Neither calculated nor measured, every value below is a machine-learned model's estimate of what the named method would find. Some random noise has been added.

This section concerns Al at an interstitial site neighboring Zr at an interstitial site (Al$_{i}$–Zr$_{i}$) in zinc-blende cadmium telluride, whose binding energy (positive = bound) for neutral defects in ML-predicted HSE06 is 1.4 eV.
Next is the vacancy-Ti pair (V_Ti–Ti_i) in rutile titanium dioxide, where ML-predicted HSE06 puts the E_b for neutral defects (isolated defects minus complex) at 8.35 eV.
Our ML-predicted r2SCAN estimate of the film-substrate work of separation (including relaxation, with the impurity remaining on the surface where it is more stable) for an interface holding a sheet density of 4.0e14 B atoms per cm² between Sn(100) and Ni2Si(210) (remark: not checked against measurements) is 1.0 J m⁻².
System: the O–P complex (Oᵢ–P_O) in zircon (ZrSiO₄); functional: ML-predicted HSE06; pair binding energy for neutral pair from neutral constituents (> 0 is attractive): 2.73 eV.
For the pairing energy (isolated neutral defects minus neutral pair, positive if bound) for one Cl atom adsorbed on the sheet and a single Cu adatom on neighbouring sites in monolayer MoSe2, the ML-predicted HSE06 value is 3.1 eV.
Note that the ML-predicted r²SCAN+rVV10 relaxed work of separation for the interface between Cd(0001) and SnO(001) containing 6.1e14 S atoms per square centimetre (remark: this method failed a lab check: a work of adhesion's change between two substrates) is about 0.4 J m⁻².
For a defect pair of Mn at an interstitial site and S incorporated on the O sublattice (Mnᵢ–S_O) in baddeleyite (ZrO₂), we find the ML-predicted HSE06 binding energy E_b for neutral pair from neutral constituents (positive = bound) to be 0.73 eV.
When an extra Sc atom between lattice sites at the junction of PrYO3 and Ge(001) (remark: an idealized interface; a learned potential made the glass) is treated with ML-predicted r2SCAN, the best-site segregation energy (interface minus semiconductor interior) is about -3.7 eV.
